Pnma LaGaO3(001) on Pm-3m Na3OCl(110) | ML-r2SCAN+rVV10 with HSE06 band edges | VBO (film − the substrate) -2.3 eV